Surrogate-model predictions

surrogate HSE06 predicts that Si occupying one C site as a nearest neighbour of the Mg_Si substitutional defect in 4H-SiC has a charge-neutral pair binding energy of 1.42 eV.

ML-HSE06 predicts that arsenic in place of one oxygen atom paired with strontium in place of one hafnium atom in ferroelectric orthorhombic HfO2 has a reaction energy gain for As_O(+5) + Sr_Hf(0) → As_O–Sr_Hf(+5) of 3.27 eV.

ML-HSE06 gives the nearest-neighbour configuration of Cl occupying one Te site and a single Mg atom replacing Cd in zinc-blende CdTe a complex binding energy for total charge +1 of 0.24 eV.

surrogate HSE06 predicts that Sb occupying one Si site directly beside a single Al atom replacing Si in HfSiO4 (space group I41/amd) has a binding energy (positive if they attract) (Al_Si(-1) + Sb_Si(+1) → Al_Si–Sb_Si(0)) of 0.31 eV.

ML-predicted HSE06 gives the Al_Ga-Re_Ga complex in zinc-blende GaAs (space group F-43m) a binding energy for E_F pinned at mid-gap of 0.05 eV.

estimated HSE06 predicts that the H_i defect paired with Na at a site normally held by Zr at nearest-neighbour distance in monoclinic ZrO2 has a binding energy (Fermi level at the conduction band's bottom) of -0.26 eV.

estimated HSE06 gives O at an interstitial site adjacent to La substituting for Ge in rutile GeO2 (space group P42/mnm) a binding energy (positive if they attract) (between neutral defects) of 1.34 eV.

surrogate HSE06 gives Na occupying one Ga site with the F interstitial as its nearest neighbour in wurtzite GaN an equilibrium binding energy at the valence band's top of 1.49 eV.

ML-predicted HSE06 predicts that a Mg atom occupying a Ga site beside Be on the Zn site in crystalline InGaZnO4, with Ga and Zn ordered in rows has a charge-neutral pair binding energy of 0.36 eV.

ML-HSE06 predicts that the Ta_Ga-Ta_Ga pair in β-Ga2O3 has a complex binding energy with E_F at the host's own trapped hole's level of -1.28 eV.

ML-HSE06 gives substitutional Bi on the C sublattice next to O on the C site in diamond (C) a binding energy of the neutral pair of 5.08 eV.

ML-estimated HSE06 gives the Si_O-Na_i complex in alpha-quartz SiO2 (space group P3221) a fixed-charge binding energy (q = +2) of -0.26 eV.